Rough figures, taken from calculations and perturbed at random.

This section concerns the aluminum dopant replacing silicon at film site 5, next to 6 Ti and 2 Si atoms, in sample 6 of an amorphous Ti0.50Si0.50 contact to silicon, whose change in electron barrier height (ΔΦ_B,n) in approximate r2SCAN (VASP, relaxed) is about -0.1 eV.
Approximate r2SCAN+rVV10 with HSE06 band edges valence band offset ΔE_v (positive if lower in Mo0.75W0.25Te2) for MoxW1−xTe2 (x = 0.75)/MoSeTe bilayer (remark: this method failed a lab check: barrier for holes): -0.24 eV.
Using approximate HSE06, we find that the E_mig along [1 -1 0] for Ru interstitial migration in rutile tin(IV) oxide (+3 charge state, unpaired electrons: 1) (remark: r2SCAN's barrier changed by -0.32 eV from the smaller supercell to the larger, so it may not be converged in the cell's size; If the spin changes on the way, to 3 unpaired electrons, the barrier in r2SCAN could be as low as 1.95 eV; If the spin changes on the way, to 3 unpaired electrons, the barrier in HSE06 could be as low as 2.03 eV) is about 2.39 eV.
We report the approximate r2SCAN+rVV10 with HSE06 band edges n-type SBH for hexagonal TaSi2(10-11) deposited on tetragonal InGaSb2(100) [zincblende (110)] (remark: this method failed a lab check: a barrier's change between two metals on one substrate) as about -0.34 eV.
Approximate r²SCAN site energy when replacing phosphorus in the interior of InP, with the main interface site taken as zero for the Sb-for-As or Sb-for-P substitution at the heterointerface of In0.5Ga0.5As on (001)-oriented InP (1.43×10¹⁴ cm⁻²): -0.01 eV.
What does approximate HSE06 give for the pair binding energy for neutral defects (> 0 is attractive) of a complex of substitutional As and substitutional In in diamond-cubic germanium? about 1.46 eV.
Q: What is the approximate r²SCAN pair binding energy for (La_Hf-V_O)^0 formed from La_Hf^-1 + V_O^+1 (> 0 is attractive) for a complex of substitutional La on the Hf site and the O vacancy in monoclinic hafnium(IV) oxide (P2_1/c)? A: about 1.4 eV.
The approximate HSE06 with spin–orbit coupling value of the conduction band offset ΔE_c (positive if lower in Si0.46875Ge0.53125) for the Si1−xGex (x = 0.53125)/Si1−xGex (x = 0.1875) interface (substrate: Si0.75Ge0.25(001)) is -0.14 eV.
Approximate r2SCAN+rVV10 interfacial work of separation for cubic CaTe(100) covered by hexagonal AlN(10-10): 1.56 J m-2.
As for V(110) on a HfO2(110) (polar orthorhombic hafnia type) substrate, the n-type SBH with approximate r2SCAN+rVV10 with HSE06 band edges comes out at 1.11 eV.
Q: What is the approximate HSE06 with spin–orbit coupling valence band offset ΔE_v (positive if lower in GaP) for the AlxGa1−xP (x = 0.875)/GaP interface (substrate: GaP(001))? A: about -0.43 eV.
Density functional theory with approximate HSE06 with spin–orbit coupling puts the conduction band offset ΔE_c (positive if lower in Si0.75Ge0.25) for the Si1−xGex (x = 0.25)/Si1−xGex (x = 0.0625) interface (substrate: Si0.9375Ge0.0625(001)) at -0.2 eV.
The entry for a complex of substitutional Ti on the Hf site and the Hf vacancy in m-hafnium(IV) oxide (remark: Ti_Hf–v_Hf(-4) may not be converged; some electrons of Ti_Hf–v_Hf(-5) may be the host's own; Ti_Hf–v_Hf(-5) may not be converged; Ti_Hf–v_Hf can rearrange into a lower defect) records the approximate r²SCAN E(−5/−4) - E_VBM as about 4.03 eV.
